Machine-learning estimates, not calculations

Crystal, Functional, Work of separation [J/m²]
Amm2 BaTiO3(100) on I4/mmm Na4OI2(001), ML-predicted r²SCAN+rVV10, 0.37
film of L10 MnPt (001) on cubic YSe (100), ML-predicted r²SCAN+rVV10, 2.46